Cs3Rb3Ca2Cl10 (P1) by ML-r2SCAN and r2SCAN+rVV10 -> static relative permittivity 6.2